junction between β-Al1.5In0.5O3 and β-Ga2O3 grown on β-Al1.25In0.25Ga0.5O3(010); an ML model of a dielectric-dependent hybrid+SOC (remark: this method failed a lab check); valence-band offset (β-Al1.5In0.5O3 minus β-Ga2O3) -0.21 eV
junction between LaAl0.25Sc0.75O3 and SrZr0.5Hf0.5O3 grown on Sr0.5Pb0.5Zr0.75Ge0.25O3(001); an ML model of a dielectric-dependent hybrid+SOC (remark: this method failed a lab check); valence-band offset (LaAl0.25Sc0.75O3 minus SrZr0.5Hf0.5O3) 0.57 eV
junction between SrZr0.75Sn0.25O3 and Ba0.5Ca0.5Zr0.25Hf0.75O3 grown on KNbO3(001); an ML model of a dielectric-dependent hybrid+SOC (remark: this method failed a lab check); valence-band offset (SrZr0.75Sn0.25O3 minus Ba0.5Ca0.5Zr0.25Hf0.75O3) -0.08 eV
junction between Sr0.5Pb0.5HfO3 and KNbO3 grown on PbZr0.5Hf0.5O3(001); an ML model of a dielectric-dependent hybrid+SOC (remark: this method failed a lab check); valence-band offset (Sr0.5Pb0.5HfO3 minus KNbO3) 0.49 eV